Calculated results with some random noise added

Calculations on the F_C-P_Si complex in 4H-SiC with approximate HSE06 yield a binding energy in the neutral charge state of 2.12 eV.
With approximate HSE06, we obtain for a nearest-neighbor pair of Zr at an Al site and a N_O substitution in α-Al2O3 a binding energy associated with N_O(-1) + Zr_Al(+1) → N_O–Zr_Al(0) of 0.8 eV.
With approximate HSE06, we obtain for the Nb_W-H_i pair in bulk 2H-WS2 an energy released by the reaction Nb_W(-1) + H_i(+1) → Nb_W–H_i(0) of 0.64 eV.
With approximate HSE06, we obtain for a complex of phosphorus replacing a germanium atom and a V_Ge vacancy in SiGe, ordered as zinc blende (the real alloy is random) (remark: P_Ge–v_Ge(0) can rearrange into a lower defect; P_Ge–v_Ge can rearrange into a lower defect; v_Ge(-1) can rearrange into a lower defect) a binding energy (positive if they attract) (P_Ge(+1) + v_Ge(-1) → P_Ge–v_Ge(0)) of 0.06 eV.